Properties predicted by machine learning for materials that may not exist (not first-principles results).

Fm-3m BaS(100) on C2/c BiVO4(11-1) by ML-r²SCAN+rVV10 (remark: this method failed a lab check) -> work of separation 0.66 J/m²
tetragonal W2B(101)/cubic BeS(110) stack by ML-r²SCAN+rVV10 (remark: this method failed a lab check) -> work of separation 1.76 J/m²